SrNiSi<sub>1.5</sub>Ge<sub>1.5</sub> is described by an ML-estimated Debye temperature of 378 K.

HfSi<sub>2</sub>W<sub>2</sub>O<sub>12</sub> is described by an ML-estimated elastic constant C44 of 49.1 GPa.

AlN4Y is described by an ML-estimated thermal conductivity of 5.2 W/m·K.

C<sub>6</sub>H<sub>3</sub>TeSe<sub>2</sub> is described by an ML-estimated band gap E_g of 3.5 eV.

KFe<sub>1.95</sub>Co<sub>0.05</sub>As<sub>2</sub> (I4/mmm, #139) is described by an ML-estimated lattice parameter c of 11.37 Å.

In2Ca3Se6 is described by an ML-estimated band gap E_g of 2.7 eV.

Ca0.47Sr0.53F2 is described by an ML-estimated melting point of 1803 K.

CeOs<sub>2</sub>Ge<sub>2</sub> is described by an ML-estimated Debye temperature of 216 K.

CoAsPd is described by an ML-estimated lattice thermal conductivity of 2.28 W/(m K).

Nb<sub>4</sub>GaO<sub>8</sub> is described by an ML-estimated band gap E_g of 0.13 eV.

BiSeCl (P3m1, #156) is described by an ML-estimated conduction-band effective mass of 0.416 free electron masses.

Ba<sub>8</sub>Cu<sub>3.64</sub>Ge<sub>42.36</sub> (Pm-3n, #223) is described by an ML-estimated a lattice parameter of 11.53 ångströms.

GdSbO<sub>4</sub> is described by an ML-estimated bulk modulus B of 156 GPa.

tetragonal NdAl0.83Si1.17 (I4_1/amd) is described by an ML-estimated a lattice parameter of 4.305 ångströms.

V<sub>0.22</sub>Ir<sub>0.78</sub>O<sub>2</sub> is described by an ML-estimated elastic constant c11 of 381 GPa.

Rb3Mn2As2S2Cl13 is described by an ML-estimated highest phonon frequency of 369 cm⁻¹.